Compound  Space group  Method  Formation energy [eV per atom]
tetragonal CsCu$_{6}$P$_{2}$  I4/mmm  ML-r²SCAN  -0.17
tetragonal Mg$_{7}$CaO$_{8}$  P4/mmm  ML-r²SCAN  -2.95
NaNi18WSn41  P1  ML-r²SCAN  -0.07
trigonal RbNb$_{6}$Se$_{8}$  P-3  ML-r2SCAN+rVV10  -1.08
orthorhombic CdZnBeSe$_{3}$  Pca2$_{1}$  ML-r2SCAN+rVV10  -0.81
orthorhombic La$_{2}$Y$_{3}$Ga$_{25}$Co$_{6}$Si$_{4}$  Immm  ML-r²SCAN  -0.42
CdAl4Sb4S  R3m  ML-HSEsol  -0.38
monoclinic SrLa$_{2}$Se$_{4}$  P2/m  ML-r2SCAN+rVV10  -2.29